Approximate values: calculated results with some random noise added.

What does approximate r²SCAN give for the ΔE for impurity transfer (bulk Si → bulk Si0.5Ge0.5) of S incorporated on Ge or Si sites at the boundary between the Si0.5Ge0.5 layer and the underlying Si(110) (1.19×10¹⁴ per cm²) (remark: the alloy is an ordered stand-in)? about -0.02 eV.
For Se substituting for As or P at the In0.5Ga0.5As/InP(001) interface (1.43×10¹⁴ per cm²), the approximate HSE ΔE for solute transfer (bulk InP → bulk In0.5Ga0.5As) is about -0.23 eV.
With the approximate HSE functional, the energy to move the impurity from the Si0.75Ge0.25 interior to the silicon interior for the Si-on-Si0.75Ge0.25(001) heterojunction with Pb incorporated on an interfacial Ge or Si lattice site (1.66×10¹⁴ per cm²) (remark: the alloy is an ordered stand-in) works out to about 0.0 eV.
With exchange and correlation described by approximate r²SCAN, the ΔE for impurity transfer (bulk Si → bulk Si0.75Ge0.25) for Pb incorporated on Ge or Si sites at the boundary between the Si0.75Ge0.25 layer and the underlying Si(001) (1.69×10¹⁴ per cm²) (remark: the alloy is an ordered stand-in) is about 0.0 eV.
For Sc substituting for Ga or In at the In0.25Ga0.75As/GaAs(001) interface (1.56×10¹⁴ per cm²), the ΔE for solute transfer (bulk GaAs → bulk In0.25Ga0.75As) expected from approximate HSE is about -0.3 eV.
Within approximate r²SCAN, the ΔE for solute transfer (bulk GaAs → bulk In0.25Ga0.75As) for C substituting for As at the In0.25Ga0.75As/GaAs(001) heterointerface (1.56×10¹⁴ per cm²) comes to -0.14 eV.
